Task: estimate the ML-r²SCAN+rVV10 result for PuGeSbTe3Pb4S in P2/m.
Answer: imaginary part of the interband dielectric function at 5 eV 6.51